ML-r2SCAN+rVV10 with HSE06 band edges predicts that 1L-arsenene contacted by Au (110) (remark: this method failed a lab check) has a Schottky barrier height for electrons of 0.65 eV.